# Surrogate-model predictions for possibly hypothetical materials (not calculations)

Within ML-r2SCAN, TlAsO$_3$ (space group R3, no. 146) is found to have a hole mass of 1.82 mₑ.